Machine-learning estimates for real and hypothetical materials

Calculations on the junction between NaSbO3 and BaHf0.25Ge0.75O3 on a (001) K0.5Ag0.5NbO3 substrate with an ML model of a dielectric-dependent hybrid+SOC (remark: this method failed a lab check) yield a hole barrier from the first layer into the second of -0.66 eV. With ML-r2SCAN+U and HSE06, we obtain for Fe1 Ga1 O6 Rh2 in Pmmn an electronic permittivity of 6.30. With ML-r²SCAN, we obtain for C4 N1 Ta5 in R3m a plasma frequency of 5.06 eV. Calculations on amorphous Si47Ni46B7 oxide with ML-r2SCAN+rVV10 (remark: a learned potential made the glass) yield a density of 3.22 g/cm³. Calculations on HfZrScOxNy glass (Hf:Zr:Sc = 87:9:4, O:N = 77:23) with ML-r2SCAN+rVV10 (remark: a learned potential made the glass) yield a formation energy of -3.24 eV/atom. Calculations on Hf3 N4 Zr1 in R-3m with ML-r²SCAN yield an estimated band gap of 0.00 eV. Calculations on Ca1 Ge1 Ni1 in Pnma with ML-r²SCAN yield an estimated band gap of 0.00 eV. With ML-r²SCAN, we obtain for a Mg/AlP (001) Schottky junction an interface energy of 0.23 J/m². With ML-r2SCAN, quasi-harmonic to first order, we obtain for Hf10SnAs7 in Pnma a mean linear thermal expansion at 300 K by r2SCAN of 9.4 10⁻⁶/K. With ML-r²SCAN, we obtain for Ca6 In2 O18 Ru3 Tl1 in P6_3/mcm a mean electron effective mass of 4.3 m_e. With ML-r²SCAN, we obtain for a (0001)-oriented surface of Cs3 La1 O6 Sb2 in P-3m1 an ionization energy of 3.53 eV. Calculations on YCu2 on Si(001), with segregated Se with ML-r2SCAN with HSE06 band edges (remark: this method failed a lab check) yield an electron barrier of 0.22 eV. Calculations on P4_2/mnm IrO2 (100) on a P-3m1 MgO2H2 (0001) substrate, lattice match 2 with ML-r2SCAN+rVV10 with HSE06 band edges (remark: this method failed a lab check) yield an electron barrier of 5.18 eV. With ML-HSE06 with spin-orbit coupling where it matters, averaged at 300 K, over all directions, we obtain for B2 Hg1 S3 in Cc a mean hole mass in HSE06 of 0.68 mₑ. Calculations on Fm-3m Au(111) on Pnma CaZrO3(100) with ML-r2SCAN+rVV10 with HSE06 band edges (remark: this method failed a lab check) yield an electron barrier of 2.48 eV. Calculations on Cs3 Er2 Ni2 O12 Sc3 in Imma with ML-HSE (remark: 4f levels left out) yield an estimated band gap of 2.22 eV. Calculations on Cl8 H2 Rb1 V1 in P-1 with ML-r2SCAN+rVV10 yield a mean electron effective mass of 5.1 m_e. Calculations on the (001) surface of La3YO7 in P-1 (from the bulk band edges) with ML-r²SCAN yield an ionization energy of 4.97 eV. With ML-HSE, we obtain for NiB2Mo4O16 in C2/c an electronic permittivity of 3.60. Calculations on the rhodium–sulfur anti-site defect pair in Rh4 S1 in P-42_1c (charge: 0) with ML-r²SCAN yield an energy to exchange two nearby atoms of 2.32 eV. With ML-r²SCAN, we obtain for NaBi3O5 in P21/c a hole mass of 2.63 m_e. With ML-r2SCAN+rVV10, we obtain for Ag5BiSe4 in Pmmn a mean electron effective mass of 0.232 m_e. With ML-r2SCAN+rVV10, without spin-orbit coupling, averaged at 300 K, over all directions, we obtain for Cd2 S2 Si1 Te2 in P2_1/m a mean hole mass of 0.57 mₑ. With ML-r²SCAN, we obtain for Al3 La1 Mg3 Sr1 in Cmmm an estimated band gap of 0.00 eV.